Surrogate-model predictions:

K2RbTb3O6 in P1, #1 / ML-HSE06 / high-frequency dielectric constant 3.3
Ba4BeSn2S7 in P-1, #2 / ML-r2SCAN / high-frequency dielectric constant 5.6
NaIrCdH6 in F-43m / ML-r2SCAN / high-frequency dielectric constant 4.4
AuAlTe2 in C2/c, #15 / ML-r2SCAN / r2SCAN-calculated ε_inf 7.8
ZnMn3O4 in P-43m, #215 / ML-r2SCAN / r2SCAN-calculated ε_inf 4.7
Zr2SnPbSe3S3 in P2, #3 / ML-r2SCAN / r2SCAN-calculated ε_inf 10
Li4O(NO3)2 in P-4n2, #118 / ML-r2SCAN / r2SCAN-calculated ε_inf 2.2
BaCa3Y2Ta2O12 in I4/m, #87 / ML-r2SCAN and HSE06 / high-frequency dielectric constant 3.9
Sr2CeZnFe2F15 in C2221, #20 / ML-r2SCAN / high-frequency dielectric constant 2.5
SrCo2O4 in Pnma, #62 / ML-HSE06 / high-frequency dielectric constant 5.7
Ag(AsF6)F in Imma, #74 / ML-r2SCAN / high-frequency dielectric constant 2.5
KGeTaO5 in Pnna / ML-r2SCAN+U and HSE06 / high-frequency dielectric constant 3.3
AuInTe2 in Pbcn, #60 / ML-HSE06, on the structure from r2SCAN+rVV10 / ε∞ (HSE06) 9
CaNpBr6 in C2/m, #12 / ML-HSE06 / high-frequency dielectric constant 3.4
GdLu7Mo12O48 in P1, #1 / ML-r2SCAN / high-frequency dielectric constant 3.3
Lu6MgSO12 in I4/m / ML-r2SCAN / high-frequency dielectric constant 4.0
CaCd3Si4Pt4Cl4 in P-1, #2 / ML-r2SCAN / r2SCAN-calculated ε_inf 10
Th3Sb4 in I-43d / ML-HSE06 / high-frequency dielectric constant 25
CdAl2C2 in P-3m1 / ML-r2SCAN / high-frequency dielectric constant 9
RuNb3(PO4)6 in R3 / ML-HSE06 / high-frequency dielectric constant 3.3
MnSe in P63mc, #186 / ML-HSE06 / high-frequency dielectric constant 5.2
K6Nb3InBi2S12 in P63/mmc, #194 / ML-r2SCAN / r2SCAN-calculated ε_inf 7.4
Ba2Sc2Te5 in Cmcm, #63 / ML-HSE06 / high-frequency dielectric constant 8.0
CaNbO2N in P31, #144 / ML-r2SCANh / high-frequency dielectric constant 5.6